Estimated by a model fitted to DFT

Calculations on a nearest-neighbor pair of a Mo atom occupying an Al site and substitutional Ag on the Al sublattice in alpha-Al2O3 in R-3c with ML-HSE06 (remark: shallow levels aren't counted) yield a position of the -2/-3 level above the VBM of 7.11 eV.
Calculations on Sr substituting for C directly beside interstitial Li in 4H-SiC with surrogate HSE06 yield a stabilization energy of the pair in Sr_C(-1) + Li_i(+1) → Sr_C–Li_i(0) of 1.56 eV.
With ML-HSE06, we obtain for substitutional Ba on the Si sublattice paired with a vacancy on the Si site in beta-Si3N4 (remark: shallow levels aren't counted) a +1/0 charge-state transition energy above the VBM of 0.69 eV.
Calculations on the Ni_Zr-Ti_Zr complex in baddeleyite (ZrO2) with estimated HSE06 yield a binding energy (positive if they attract) (Fermi level at the host's own trapped hole's level) of 0.09 eV.
With ML-estimated HSE06, we obtain for a complex of Ga at a N site and substitutional Sc on the Al sublattice in wurtzite AlN a complex binding energy for total charge 0 of 0.28 eV.
Calculations on a nearest-neighbor pair of a C_i interstitial and substitutional Ge on the Si sublattice in zircon, ZrSiO4 with surrogate HSE06 (remark: shallow levels aren't counted) yield a position of the +1/0 level above the VBM of 3.45 eV.
Calculations on N on O's site next to Sn on Ti's site in anatase TiO2 with ML-estimated HSE06 yield a binding energy for N_O(+7) + Sn_Ti(0) → N_O–Sn_Ti(+7) of -0.1 eV.
With surrogate HSE06, we obtain for interstitial C atoms [+4] in wurtzite BeO a diffusion barrier of 2.64 eV.
With ML-HSE06, we obtain for Re on Hf's site next to interstitial Mn in monoclinic HfO2 in P21/c (remark: shallow levels aren't counted) a E(+5/+4) − E_VBM of 1.46 eV.
With ML-predicted HSE06, we obtain for Mn on Hf's site next to Ta on Hf's site in HfZrO4 in Pc (an ordered alloy) (remark: shallow levels aren't counted) a transition level above valence band (-1/-2) of 4.71 eV.
Calculations on a complex of As replacing a N atom and a Mn_i interstitial in wurtzite GaN with surrogate HSE06 (remark: shallow levels aren't counted) yield a E(+3/+2) − E_VBM of 0.7 eV.
Calculations on He_i in charge state 0 in Ga2O3 in C2/m (β-phase) with ML-predicted r2SCAN yield a long-range migration barrier of 0.52 eV.
Calculations on substitutional B on the Sn site next to a single Li interstitial in cassiterite (SnO2) with surrogate HSE06 yield a binding energy with the Fermi level at mid-gap of 1.17 eV.
With surrogate HSE06, we obtain for Ba on Ge's site next to interstitial Ni in SiGe, ordered as zinc blende (the real alloy is random) an association energy for Ba_Ge(0) + Ni_i(0) → Ba_Ge–Ni_i(0) of 0.72 eV.
With estimated r2SCAN, we obtain for the +1 state of the Hf interstitial in WSe2 (bulk 2H) a migration enthalpy of 1.87 eV.
With estimated r2SCAN, we obtain for the 0 state of Ge_Ga + V_Ga complex in GaSb in F-43m (zinc-blende) a migration barrier of 1.57 eV.
With estimated HSE06, we obtain for S on the Se sublattice next to an extra Na atom between lattice sites in zinc-blende ZnSe a charge-conserving binding energy for S_Se(0) + Na_i(+1) → S_Se–Na_i(+1) of 0.06 eV.
With surrogate HSE06, we obtain for the nearest-neighbour configuration of the Mg-on-Ca substitution and B on the Ca sublattice in cubic CaF2 (remark: shallow levels aren't counted) a E(0/-1) − E_VBM of 7.56 eV.
Calculations on vacancy-mediated Ge_Zn (V_Zn partner), q = -2 in ZnS in F-43m (zinc-blende) with estimated r2SCAN yield a hopping barrier for long-range diffusion of 1.58 eV.
With ML-HSE06, we obtain for the B_In-Ti_In pair in zinc-blende InP a charge-conserving binding energy for B_In(0) + Ti_In(+1) → B_In–Ti_In(+1) of -0.04 eV.
Calculations on substitutional Se on the O site and As occupying one Hf site side by side in hafnon, HfSiO4 with ML-estimated HSE06 yield a binding energy (positive if they attract) (Fermi level at the conduction band's bottom) of 0.75 eV.
With ML-predicted HSE06, we obtain for a complex of substitutional potassium on the gallium sublattice and zirconium in place of one zinc atom in InGaZnO4 in P2/m (an ordered alloy) (remark: shallow levels aren't counted) a position of the +2/+1 level above the VBM of 0.55 eV.
Calculations on an extra, interstitial nitrogen atom beside silicon in place of one carbon atom in C in Fd-3m with estimated HSE06 (remark: shallow levels aren't counted) yield a position of the +1/0 level above the VBM of 1.77 eV.
With ML-estimated HSE06, we obtain for a nearest-neighbor pair of Nb substituting for Mg and a Cl_O substitution in rock-salt MgO a binding energy evaluated at mid-gap of -0.73 eV.